Surrogate-model predictions

formula & space group & case & method & remark & result \\
\hline
baddeleyite (zirconium(IV) oxide) & - & substitutional In on the Zr site paired with substitutional Al on the Zr site & estimated HSE06 hybrid DFT & shallow levels aren't counted & (+/0) CTL above the VBM 0.47 eV \\
zinc-blende gallium monoarsenide & - & K interstitial paired with substitutional W on the Ga site & estimated HSE06 hybrid DFT & shallow levels aren't counted & (+/0) CTL above the VBM 0.94 eV \\
α-gallium mononitride & - & substitutional Re on the Ga site paired with substitutional C on the Ga site & ML-predicted HSE06 hybrid DFT & shallow levels aren't counted & (3+/2+) CTL above the VBM 1.44 eV \\
wurtzite zinc monoxide & P6$_{3}$mc & substitutional Nb on the Zn site paired with substitutional C on the Zn site & surrogate HSE06 hybrid DFT & shallow levels aren't counted & (2+/+) CTL above the VBM 1.91 eV \\
θ-aluminum(III) oxide & - & antisite O on the Al sublattice paired with substitutional F on the O site & ML-estimated HSE06 hybrid DFT & shallow levels aren't counted & (+/0) CTL above the VBM 2.49 eV \\
cubic yttrium sesquioxide & - & Fe interstitial paired with substitutional Al on the Y site & ML-estimated HSE06 hybrid DFT & shallow levels aren't counted & (-/2-) CTL above the VBM 5.51 eV \\
ferroelectric orthorhombic hafnium(IV) oxide & - & substitutional W on the Hf site paired with substitutional Fe on the Hf site & ML-HSE06 hybrid DFT & shallow levels aren't counted & (3+/2+) CTL above the VBM 0.53 eV \\
B1 magnesium monoxide & - & substitutional Zn on the Mg site paired with substitutional Te on the O site & ML-HSE06 hybrid DFT & shallow levels aren't counted & (2+/+) CTL above the VBM 1.33 eV \\
hafnium zirconate (HfZrO$_{4}$) & Pc & substitutional Sr on the Zr site paired with substitutional P on the Hf site, an ordered alloy & ML-predicted HSE06 hybrid DFT & shallow levels aren't counted & (+/-) CTL above the VBM 1.3 eV \\
4H-carborundum & P6$_{3}$mc & substitutional Sn on the Si site paired with substitutional Mg on the Si site & ML-estimated HSE06 hybrid DFT & shallow levels aren't counted & (+/0) CTL above the VBM 0.27 eV \\
zinc-blende gallium(III) antimonide & - & substitutional Ta on the Ga site paired with substitutional P on the Ga site & estimated HSE06 hybrid DFT & shallow levels aren't counted & (2+/0) CTL above the VBM 0.4 eV \\
diamond cubic elemental silicon & Fd$\bar{3}$m & Ni interstitial paired with a Cl interstitial & surrogate HSE06 hybrid DFT & shallow levels aren't counted & (+/0) CTL above the VBM 1.02 eV \\
diamond-cubic germanium & - & Cr interstitial paired with substitutional As & ML-predicted HSE06 hybrid DFT & shallow levels aren't counted & (+/0) CTL above the VBM 0.72 eV \\
diamond (carbon) & - & vanadium interstitial paired with a vanadium interstitial & surrogate HSE06 hybrid DFT & shallow levels aren't counted & (0/-) CTL above the VBM 5.06 eV \\
rutile germanium(IV) oxide & P4$_{2}$/mnm & F interstitial paired with substitutional Mg on the Ge site & ML-predicted HSE06 hybrid DFT & shallow levels aren't counted & (0/-) CTL above the VBM 0.95 eV \\
indium gallium zinc oxide (InGaZnO$_{4}$) & P2/m & antisite Ga on the Zn sublattice paired with substitutional Ba on the Ga site, an ordered alloy & ML-estimated HSE06 hybrid DFT & shallow levels aren't counted & (2+/+) CTL above the VBM 0.45 eV \\